Machine-learning estimates, not calculations

## θ-Al2O3, Br on the O site next to a F interstitial
ML-HSE06 results
E_B (neutral): 6 eV

## low quartz (SiO2), single Nb atom replacing Si in the first coordination shell of an extra Cu atom between lattice sites
ML-HSE06 results
binding energy in the neutral charge state: 2.66 eV

## zinc-blende BAs, complex of a F_As substitution and a H_i interstitial
ML-predicted HSE06 results
energy lowering upon pairing, F_As(0) + H_i(-1) → F_As–H_i(-1): 2.21 eV

## 4H-SiC [P63mc], complex of a S_Si substitution and titanium on the silicon site
ML-predicted HSE06 results
remark: shallow levels aren't counted
location of ε(+1/0) above the valence band edge: 2.19 eV

## rutile SnO2, complex of Ga occupying one Sn site and Se at a site normally held by O at nearest-neighbour separation
ML-estimated HSE06 results
charge-conserving binding energy for Ga_Sn(-1) + Se_O(0) → Ga_Sn–Se_O(-1): 0.47 eV

## HfO2 [Pca21], nearest-neighbor pair of Ti replacing a Hf atom and Lu in place of one Hf atom
surrogate HSE06 results
pair binding energy (Lu_Hf(-1) + Ti_Hf(-1) → Lu_Hf–Ti_Hf(-2)): -0.11 eV

## diamond cubic Si [Fd-3m], complex of sulfur on the silicon site and a Na_i interstitial
surrogate HSE06 results
binding energy in the neutral charge state: 0.78 eV

## bixbyite In2O3, Al in place of one In atom paired with Ca replacing an In atom
estimated HSE06 results
remark: shallow levels aren't counted
position of the +1/0 level above the VBM: 0.5 eV

## cubic Y2O3 [Ia-3], F on O's site next to interstitial Li
ML-HSE06 results
binding energy evaluated at mid-gap: -0.29 eV

## InP [F-43m], interstitial C atom [+4], zinc-blende
ML-HSE06 results
rate-limiting migration barrier: 1.82 eV

## HfZrO4 [Pc], Si interstitial in charge state +2, ordered ferroelectric
ML-HSE06 results
diffusion barrier: 1.62 eV

## beta-Ga2O3 [C2/m], C on O's site next to interstitial O
ML-estimated HSE06 results
remark: shallow levels aren't counted
transition level above valence band (+2/0): 3.04 eV

## rutile TiO2, first-neighbour pair formed by interstitial F and interstitial Fe
estimated HSE06 results
charge-neutral pair binding energy: 2.65 eV

## wurtzite GaN, nearest-neighbor pair of a Co atom at an interstitial site and an O_N substitution
ML-estimated HSE06 results
binding energy for O_N(+1) + Co_i(+2) → O_N–Co_i(+3): -1.26 eV

## diamond, Al at a C site next to Au in place of one C atom
ML-estimated HSE06 results
remark: shallow levels aren't counted
thermodynamic +1/0 level above the valence band: 0.66 eV

## zircon-type ZrSiO4, complex of one Li atom in an interstitial position and Mg substituting for Zr at nearest-neighbour separation
surrogate HSE06 results
binding energy (attraction positive) for Mg_Zr(-2) + Li_i(+1) → Mg_Zr–Li_i(-1): 1.37 eV

## MgO [Fm-3m], Ge replacing a Mg atom beside F substituting for O
estimated HSE06 results
neutral binding energy: 1.47 eV

## fluorite CeO2, Si on the O site next to a missing Ce atom
ML-estimated HSE06 results
remark: shallow levels aren't counted
+4/+2 ionization level above the VBM: 1.45 eV

## bulk hexagonal BN, Ge_B-Sn_B pair
ML-HSE06 results
remark: shallow levels aren't counted
+1/0 thermodynamic level below the CBM: 3.32 eV

## wurtzite AlN, Ta on Al's site next to Ti on Al's site
ML-HSE06 results
remark: shallow levels aren't counted
position of the +1/0 level above the VBM: 4.15 eV

## Sc2O3, Nb substituting Sc and migrating via a Sc vacancy in the -1 charge state, bixbyite
estimated r2SCAN results
migration enthalpy: 3.35 eV

## zinc-blende ZnTe, Zr in interstitial configuration in the 0 charge state
ML-r2SCAN results
diffusion barrier: 1.35 eV

## cubic GaP, single Cr interstitial with C on the P sublattice as its nearest neighbour
ML-predicted HSE06 results
remark: shallow levels aren't counted
transition level above valence band (0/-1): 1.88 eV

## rhombohedral perovskite LaAlO3, Ni at a La site paired with Sn in place of one La atom
surrogate HSE06 results
remark: shallow levels aren't counted
energy of the -3/-4 transition above the valence band top: 4.84 eV